Rough figures, taken from calculations and perturbed at random

[approximate DFT (r2SCAN)] HfO2 in Pca21, vanadium migration by the interstitial mechanism, polar orthorhombic, charge +2, unpaired electrons: 3 (remark: r2SCAN's barrier changed by +0.32 eV from the smaller supercell to the larger, so it may not be converged in the cell's size): E_mig along [0 0 1] = 3.19 eV